amorphous Ge26Si17Sb7Se50; ML-r2SCAN+D3 (remark: a learned potential made the glass); formation energy: -0.2 eV/atom
Si-Al-La-O glass (cation ratio Si:Al:La = 55:39:6); ML-DFT (r2SCAN) (remark: a learned potential made the glass); formation energy: -3.0 eV/atom
Si22.7Al13.9O57.7N5.7 glass; ML-DFT (r2SCAN) (remark: a learned potential made the glass); formation energy: -2.8 eV/atom
Ta-Al-Si-O glass (cation ratio Ta:Al:Si = 44:37:19); ML-DFT (r2SCAN) (remark: a learned potential made the glass); formation energy: -3.0 eV/atom
amorphous Ta39Al36Si16Ti9 oxide; ML-DFT (r2SCAN) (remark: a learned potential made the glass); formation energy: -3.0 eV/atom
amorphous Si86Sr14 oxynitride with 8% N; ML-DFT (r2SCAN) (remark: a learned potential made the glass); formation energy: -2.8 eV/atom
Ge26.5Y9.2Al2.7O43.1N18.5 glass; ML-DFT (r2SCAN) (remark: a learned potential made the glass); formation energy: -2.0 eV/atom
amorphous As37Te32Se31; ML-r2SCAN+D3 (remark: a learned potential made the glass); formation energy: 0.1 eV/atom
Mg/Ti-doped SiO2 glass (6 cation % Mg and 4 cation % Ti); ML-DFT (r2SCAN) (remark: a learned potential made the glass); formation energy: -2.9 eV/atom
Al/Ti-doped SiO2 glass (19 cation % Al and 3 cation % Ti); ML-DFT (r2SCAN) (remark: a learned potential made the glass); formation energy: -2.9 eV/atom
germanium-silicon-phosphorus glass (40 at.% Ge, 37 at.% Si and 23 at.% P); ML-r2SCAN+D3 (remark: a learned potential made the glass); formation energy: -0.3 eV/atom
amorphous Sb6Se94; ML-r2SCAN+D3 (remark: a learned potential made the glass); formation energy: 0.1 eV/atom
Si24.2Sr17.5O43.1N15.2 glass; ML-DFT (r2SCAN) (remark: a learned potential made the glass); formation energy: -2.6 eV/atom
amorphous Ge27Si11Sb5Te57; ML-r2SCAN+D3 (remark: a learned potential made the glass); formation energy: 0.0 eV/atom
Mg/Ta-doped SiO2 glass (11 cation % Mg and 8 cation % Ta); ML-DFT (r2SCAN) (remark: a learned potential made the glass); formation energy: -2.9 eV/atom
amorphous Si59Y41 oxynitride with 40% N; ML-DFT (r2SCAN) (remark: a learned potential made the glass); formation energy: -2.5 eV/atom